Within ML-r²SCAN, YMn2Si2C (P4/mmm) is found to have an intraband plasma frequency of 2.89 eV.
Within ML-r²SCAN, Ca2Rh5Pt4 (#69) is found to have an intraband plasma frequency of 4.13 eV.
Within ML-r2SCAN+rVV10, In4BiAs3 (#215) is found to have an intraband plasma frequency of 0.72 eV.
ZnY2Se3 (Immm) was studied in ML-r2SCAN+rVV10, where its intraband plasma frequency equals 3.07 eV.